Surrogate-model predictions

hexagonal La2O3, Al_La substitutional defect immediately neighbouring Si on the La sublattice
functional: ML-predicted HSE06
remark: shallow levels aren't counted
+1/-1 thermodynamic level (from VBM): 4.65 eV

monoclinic HfO2, Zr occupying one Hf site in the first coordination shell of Be on the Hf sublattice
functional: estimated HSE06
remark: shallow levels aren't counted
0/-2 level relative to the VBM: 1.4 eV

rhombohedral LaAlO3 in R-3c, nearest-neighbor pair of a cobalt interstitial and iodine on the oxygen site
functional: surrogate HSE06
remark: shallow levels aren't counted
+4/+3 level relative to the VBM: 0.96 eV

zircon-type HfSiO4, nearest-neighbour pair of F at an interstitial site and Cl substituting for O
functional: surrogate HSE06
remark: shallow levels aren't counted
E(+3/+2) − E_VBM: 0.01 eV